Surrogate-model predictions

Compound	Theory	Work of separation [J/m²]
cubic Pd3Sn (110) covered by δ-TaNi3 (010)	ML-estimated r2SCAN+rVV10	4.32
cubic Laves phase LuIr2 (110) covered by cubic Pd16S7 (110)	ML-estimated r2SCAN+rVV10	3.6
P2/c InNbO4(110) on Pnnm CaCl2(110)	ML-estimated r2SCAN+rVV10	0.53
F-43m InP(110) on R-3m NaTmS2(10-14)	ML-estimated r2SCAN+rVV10	0.56